Formula	Functional	Remark	Estimated Tauc-plot optical bandgap [eV]
a-La₂₉Sb₁₈Te₅₃ (at.%)	ML-r2SCAN with HSE06's shift	a learned potential made the glass; this method failed a lab check	1.37